{"compound": "Ca2GeO4", "space_group": "Pnma", "system": "Zr atom occupying a Ca lattice site (Zr(Ca)), optimal growth conditions for forming the defect", "method": "ML-r2SCAN with HSE06 band edges", "remark": "further charges may be stable", "formation energy with Fermi level in mid gap [eV]": 0.0}